Calculated results with some random noise added

| crystal | space group | system | method | remark | result |
|---|---|---|---|---|---|
| monoclinic HfO2 | P21/c | Sn_Hf-Cu_i pair | approximate HSE06 | - | energy of the +2/+1 transition below the conduction band bottom 3.44 eV |
| B4 ZnO | - | nearest-neighbor pair of a S_O substitution and Li in place of one Zn atom | approximate HSE06 | - | charge transition level (+1/-1) below the conduction band minimum 1.81 eV |
| α-quartz SiO2 | - | Zr_Si substitutional defect as a nearest neighbour of the H interstitial | approximate HSE06 | - | ε(+1/-1) measured down from the conduction band edge 2.67 eV |
| monoclinic ZrO2 | - | silicon at a zirconium site beside nitrogen on the oxygen site | approximate HSE06 | N_O–Si_Zr(+5) can rearrange into a lower defect; N_O–Si_Zr(+5) may not be converged; N_O–Si_Zr(+4) has rearranged away from the named sites | transition level below conduction band (+5/+4) 3.94 eV |